Estimates, from a fitted model

Columns: ML-estimated bulk modulus [GPa]; ML-estimated formation enthalpy [eV/atom]; ML-estimated volume per atom [Å³]; ML-estimated fusion temperature [kelvin]; ML-estimated thermal conductivity [W/(m K)]
Sc$_{1.62}$Ir$_2$In$_{0.38}$ is 190, -0.9, 16.35, 2182, 58
La4Lu3CoO12 is 150, -3.5, 13.62, 2307, 1.89
SmBPt$_3$ is 180, -0.9, 15.66, 1902, 27.0
Li$_{16.42}$Si$_{3.6}$Ge$_{0.4}$ is 29, -0.25, 16.00, 955, 1.74
Cr$_{0.99}$Mn$_{0.01}$Ge (No. 198) is 100, -0.09, 13.91, 1246, 3.29
FeBrO is 33, -1.3, 18.41, 1016, 6.9
CoCeAs is 90, -1.0, 19.24, 1630, 2.64
Zr$_3$P$_2$ is 140, -1.4, 18.34, 2349, 8.5